Surrogate-model predictions

With estimated r2SCAN+rVV10, we obtain for brownmillerite Ba₂In₂O₅(100) on top of cubic GaSb(100) a work of separation of 3.2 J/m².